Estimated by a model fitted to DFT

{"compound": "α-quartz GeO2", "system": "Al_Ge substitution next to a Na atom at an interstitial site", "method": "ML-estimated HSE06", "binding energy in the neutral charge state [eV]": 4.92}
{"compound": "B4 ZnO", "system": "Cu in place of one Zn atom beside substitutional B on the Zn sublattice", "method": "ML-HSE06", "neutral binding energy [eV]": 0.51}
{"compound": "monoclinic Ga2O3", "system": "first-neighbour pair formed by C at an interstitial site and Be occupying one Ga site", "method": "ML-estimated HSE06", "binding energy for all-neutral constituents [eV]": 3.44}
{"compound": "zinc-blende ZnS", "system": "C in place of one Zn atom paired with a H atom at an interstitial site", "method": "ML-HSE06", "reaction energy gain for C_Zn(+2) + H_i(+1) → C_Zn–H_i(+3) [eV]": 0.08}
{"compound": "cassiterite (SnO2)", "system": "As on Sn's site next to interstitial H", "method": "ML-predicted HSE06", "complex binding energy with E_F at mid-gap [eV]": -0.15}
{"compound": "Hf0.5Zr0.5O2 in hafnia's polar orthorhombic form, with Hf and Zr in alternate (001) planes", "system": "Sc on Zr's site next to Y on Zr's site", "method": "surrogate HSE06", "binding energy, neutral complex from neutral partners [eV]": 0.9}
{"compound": "diamond-cubic Ge", "space_group": "Fd-3m", "system": "complex of Te on the Ge site and substitutional Zn on the Ge sublattice", "method": "ML-estimated HSE06", "stabilization energy of the pair in Te_Ge(+2) + Zn_Ge(-2) → Te_Ge–Zn_Ge(0) [eV]": 1.45}
{"compound": "α-quartz SiO2", "system": "nearest-neighbor pair of a lithium interstitial and a potassium atom at an interstitial site", "method": "estimated HSE06", "neutral binding energy [eV]": 3.83}
{"compound": "wurtzite GaN", "space_group": "P63mc", "system": "Sr on Ga's site next to interstitial Be", "method": "estimated HSE06", "charge-neutral pair binding energy [eV]": 4.1}
{"compound": "bulk 2H-WS2", "system": "substitutional Mg on the W site in the first coordination shell of Te substituting for S", "method": "ML-predicted HSE06", "binding energy in the neutral charge state [eV]": 0.84}
{"compound": "sinoite (Si2N2O)", "system": "F on N's site next to Te on O's site", "method": "ML-estimated HSE06", "binding energy with the Fermi level at the valence band's top [eV]": -0.94}
{"compound": "bixbyite In2O3", "system": "Sr substituting for In beside Ca in place of one In atom", "method": "ML-predicted HSE06", "binding energy for all-neutral constituents [eV]": 0.74}